Values estimated by a neural network

Crystal & Symmetry & Case & Theory & Remark & Transition level ε(1+/0) measured from the VBM [eV] \\
\hline
ordered K0.5Li0.5C & Pnma & N_C & ML-DD-RSH-CAM & further charges may be stable & 4.7 \\
Rb4Mg3H10 & Cmce & Ir_i & ML-r²SCAN with HSE06 band edges & further charges may be stable & 2.4 \\
Zn2SnSe4 & I-4 & Al_Zn & ML-HSE & further charges may be stable & 1.7 \\
Cs2TlIn3F12 & R-3m & Tl_F & ML-HSE & further charges may be stable & 3.3 \\
Zn2HfSnW2O12 & P2_12_12 & Cl_O & ML-r²SCAN+rVV10 with HSE06 band edges & further charges may be stable & 3.7 \\
ZnIn2O4 & Fd-3m & Li_Zn & ML-DD-RSH-CAM & further charges may be stable & 1.0 \\
HgCdTeSe & R3m & Sb on Te's site & ML-HSE & further charges may be stable & 0.0 \\
high-BaSi2O5 & - & Sn_Si & ML-r²SCAN with HSE06 band edges & further charges may be stable & 1.1 \\
B & P6_3/mmc & P_B & ML-r²SCAN with HSE06 band edges & further charges may be stable & 1.1 \\
Ti3O3N2 & Cmcm & H_i & ML-HSE & further charges may be stable & 2.8 \\
Ti3N4 & I-43d & N vacancy & ML-HSE & further charges may be stable & 1.2 \\
HgIn4P4S & R3m & H_i & ML-HSE & further charges may be stable & 1.2 \\
Sr24ZrTi7O40 & I-4m2 & Cl on O's site & ML-HSE & further charges may be stable & 3.7 \\
Ag2VO2(AsO4) & P-1 & Se on O's site & ML-DD-RSH-CAM & further charges may be stable & 1.4 \\
Li11ZrSb5 & Cm & La_Zr & ML-r²SCAN+rVV10 with HSE06 band edges & further charges may be stable & 0.0 \\
SbSiTe3 & R-3 & F_Te & ML-r²SCAN+rVV10 with HSE06 band edges & further charges may be stable & 0.5 \\
Zn3PI2Br & Pm & S_I & ML-HSE & further charges may be stable & 0.0 \\
ordered Ga0.8Al0.2Sb & R3m & Si_Al & ML-r²SCAN+rVV10 with HSE06 band edges & further charges may be stable & 1.0 \\
ZnPdF6 & R-3 & O_F & ML-HSE & further charges may be stable & 0.7 \\
Li4Ta3NbO12 & R3 & Cr on Ta's site & ML-r²SCAN with HSE06 band edges & further charges may be stable & 2.0 \\
MgSnP2 & I-42d & Al on Mg's site & ML-r²SCAN with HSE06 band edges & further charges may be stable & 2.0 \\
Mg2TaN3 & C2/m & W on Ta's site & ML-DD-RSH-CAM & further charges may be stable & 1.8 \\
Mg2Bi2As3P & C2 & V_Mg & ML-DD-RSH-CAM & further charges may be stable & 0.4 \\
YAM (Y4Al2O9) & - & Zr_O & ML-HSE & further charges may be stable & 4.7 \\
SbOF & P2_12_12_1 & V_Sb & ML-r²SCAN+rVV10 with HSE06 band edges & further charges may be stable & 1.0 \\
ordered InAs0.5P0.5 & P-4m2 & O_P & ML-DD-RSH-CAM & further charges may be stable & 0.9 \\
Mg2V2O7 & P2_1/c & H_i & ML-r²SCAN with HSE06 band edges & further charges may be stable & 2.9 \\
Ba2P2Se6 & P21/c & Sb on Se's site & ML-r²SCAN+rVV10 with HSE06 band edges & further charges may be stable & 0.9 \\
Zn2InSbN4 & Pmn21 & Al on Zn's site & ML-HSE & further charges may be stable & 1.3 \\
InI3 & R-3 & Sn_In & ML-HSE & further charges may be stable & 1.3 \\
Ni6H4Ag2N2O5 & P2_1/c & V_H & ML-r²SCAN+rVV10 with HSE06 band edges & further charges may be stable & 0.5 \\
LaVO4 & I4_1/amd & As_O & ML-r²SCAN with HSE06 band edges & further charges may be stable & 2.7 \\